# Neural-network predictions for real and hypothetical materials (not simulated directly)

According to ML-DFT-r2SCAN, monoclinic MnTaTe2 (P2_1/c) has a formation energy with spin-orbit coupling of -0.34 eV/atom.

According to ML-DFT-r2SCAN, tetragonal Mn6Co3Ir4Ru3 (P4/mmm) has a formation energy with spin-orbit coupling of -0.14 eV/atom.

At the ML-r2SCAN+rVV10 level, trigonal Tl3U2NpS9 (P-3m1) shows a formation energy with spin-orbit coupling of -1.23 eV/atom.

According to ML-DFT-r2SCAN, BaSrAl12Au2 (R-3) has a formation energy with spin-orbit coupling of -0.28 eV/atom.